Machine-learning estimates, not calculations

{"compound": "tetragonal HfH2(101)/monoclinic Nb6C5(11-1)", "method": "ML-estimated r2SCAN+rVV10", "work of separation [J/m²]": 3.2}
{"compound": "Pnma NiGe(001) on P63mc ZnO(10-10)", "method": "ML-estimated r2SCAN+rVV10", "remark": "this method failed a lab check: work of separation", "work of separation [J/m²]": 1.5}
{"compound": "corundum-structured Al2O3(01−12)/Ca(001) interface", "method": "ML-estimated r2SCAN+rVV10", "remark": "this method failed a lab check: a work of adhesion's change between two substrates", "work of separation [J/m²]": 1.2}
{"compound": "L12 ScRh3(100)/tetragonal YSi2(001)", "method": "ML-estimated r2SCAN+rVV10", "work of separation [J/m²]": 6.3}